These calculated values have been blurred a little, so none is exact

formula, symmetry, system, functional, remark, result
monoclinic zirconia, P2_1/c, carbon–fluorine defect pair (C(O)–F(i)), approximate HSE06 hybrid DFT, C_O–F_i(+2) can rearrange into a lower defect; C_O–F_i can rearrange into a lower defect; F_i can rearrange into a lower defect, complex binding energy (energy released on pairing) for C(O)^+3 + F(i)^-1 → (C(O)–F(i))^+2 2.01 eV
cubic Sc2O3, Ia-3, Al on Sc's site next to interstitial H, approximate HSE06 hybrid DFT, -, complex binding energy (energy released on pairing) for EF at midgap -0.02 eV
monoclinic hafnium oxide, -, nitrogen–lithium defect pair (N(O)–Li(i)), approximate HSE06 hybrid DFT, -, ε(+2/0) − Ev 1.66 eV
HZO, Pc, "gallium–lanthanum defect pair (Ga(Hf)–La(Hf)), compositionally ordered alloy", approximate HSE06 hybrid DFT, the host may rearrange around Ga_Hf–La_Hf(0), complex binding energy (energy released on pairing) for Ga(Hf)^0 + La(Hf)^0 → (Ga(Hf)–La(Hf))^0 1.82 eV
wurtzite GaN, P63mc, Al on Ga's site next to interstitial Be, approximate HSE06 hybrid DFT, -, complex binding energy (energy released on pairing) for Al(Ga)^0 + Be(i)^+2 → (Al(Ga)–Be(i))^+2 0.32 eV
diamond cubic Si, Fd-3m, Au on Si's site next to interstitial H, approximate HSE06 hybrid DFT, -, ε(-1/-2) − Ev 1.11 eV
zinc blende ZnS, F-43m, sodium–hydrogen defect pair (Na(Zn)–H(i)), approximate HSE06 hybrid DFT, -, complex binding energy (energy released on pairing) for Na(Zn)^-1 + H(i)^+1 → (Na(Zn)–H(i))^0 0.9 eV
cubic yttrium oxide, -, nitrogen–nitrogen defect pair (N(O)–N(O)), approximate HSE06 hybrid DFT, -, complex binding energy (energy released on pairing) for N(O)^+1 + N(O)^+2 → (N(O)–N(O))^+3 3.89 eV
β-Ga2O3, C2/m, Ge on Ga's site next to In on Ga's site, approximate HSE06 hybrid DFT, -, complex binding energy (energy released on pairing) for neutral defects 0.34 eV
α-alumina, R-3c, substitutional nitrogen impurity at the oxygen site, approximate HSE06 hybrid DFT, -, ε(+2/+1) − Ev 0.38 eV
α-quartz silica, P3_221, carbon–phosphorus defect pair (C(O)–P(Si)), approximate HSE06 hybrid DFT, C_O–P_Si(-1) is lower with its parts further apart, ε(0/-1) − Ev 5.35 eV
h-boron nitride, P6_3/mmc, carbon–vacancy defect pair (C(N)–Vac(N)), approximate HSE06 hybrid DFT, C_N–v_N(0) has rearranged away from the named sites, complex binding energy (energy released on pairing) for EF at midgap 2.04 eV
zinc blende gallium arsenide, F-43m, tin–vacancy defect pair (Sn(Ga)–Vac(Ga)), approximate HSE06 hybrid DFT, Sn_Ga–v_Ga can rearrange into a lower defect; v_Ga can rearrange into a lower defect, complex binding energy (energy released on pairing) for Sn(Ga)^+1 + Vac(Ga)^-1 → (Sn(Ga)–Vac(Ga))^0 0.74 eV
β-silicon nitride, -, magnesium–silicon defect pair (Mg(Si)–Si(N)), approximate HSE06 hybrid DFT, -, complex binding energy (energy released on pairing) for Mg(Si)^-1 + Si(N)^+1 → (Mg(Si)–Si(N))^0 2.91 eV
2H-tungsten diselenide, -, selenium vacancy defect, approximate HSE06 hybrid DFT, -, ε(0/-1) − Ev 1.19 eV
Cu, Fm-3m, "W migration by the vacancy mechanism, fcc, on Cu's site, paired with a vacancy of Cu", approximate r2SCAN meta-GGA, -, migration energy (Em) for three-dimensional transport 0.88 eV